amorphous SiO2/HfO2 interface modified by an oxide layer of 50 at.% Dy and 50 at.% Bi on a cation basis by ML-DFT-r2SCAN (remark: a learned potential made the glass; this method failed a lab check; the HfO2 is largely crystalline) => threshold voltage shift -0.573 V
Ca2 O4 Pt1 [#2] by ML-r²SCAN+D4 => formation energy -2.19 eV atom⁻¹